Calculated results with some random noise added

Task: estimate the approximate DFT-HSE06 result for O at an interstitial site paired with Hf incorporated on the Si sublattice in beta-Si3N4.
Answer: E(2−/0) - E_VBM 1.52 eV

Q: What does approximate DFT-HSE06 give for an O vacancy paired with a Hf vacancy in o-HfO2 in Pca21 (remark: the host may rearrange around v_Hf–v_O(0))?
A: The E(2−/0) - E_VBM is 1.58 eV.

Q: What does approximate DFT-r2SCAN give for vacancy-assisted diffusion of substitutional F on O sites in rhombohedral LiTaO3 in R3c (1+ charge state)?
A: The migration energy barrier E_mig (for transport at least along [1 2 -1]) is 1.65 eV.

Task: estimate the approximate DFT-r2SCAN result for Ni hopping between interstitial positions in wurtzite GaN in P63mc (2+ charge state, unpaired electrons: 2).
Answer: migration barrier within the (0 0 1) plane 1.63 eV

Q: What does approximate DFT-HSE06 give for O on Se's site next to a vacancy of W in 2H-WSe2 in P63/mmc?
A: The E(1−/0) - E_VBM is 0.54 eV.

Q: What does approximate DFT-HSE06 give for O incorporated on the N sublattice paired with C incorporated on the N sublattice in cubic BN (remark: at or just beyond a band edge in HSE06)?
A: The E(2−/0) - E_VBM is 5.85 eV.

Task: estimate the approximate DFT-HSE06 result for F on O's site next to interstitial F in monoclinic ZrO2 in P21/c (remark: F_O–F_i can rearrange into a lower defect; F_i can rearrange into a lower defect).
Answer: binding energy of the complex (positive = bound) for F_O× + F_i′ → (F_O–F_i)′ 0.65 eV

Task: estimate the approximate DFT-HSE06 result for an Al vacancy paired with Si incorporated on the Al sublattice in zinc-blende AlAs in F-43m (remark: Si_Al–v_Al can rearrange into a lower defect).
Answer: E(2−/1−) - E_VBM 1.16 eV